Estimates for ideal, clean interfaces

Within estimated r²SCAN+rVV10, zircon-type HfSiO₄(100)/cubic KCl(100) is found to have an ideal work of separation of 0.49 J/m2. hexagonal FeSn(0001)/cubic SrTiO₃(100) was studied in estimated r²SCAN+rVV10 (remark: this method failed a lab check: work of separation), where its ideal work of separation equals 1.49 J/m2.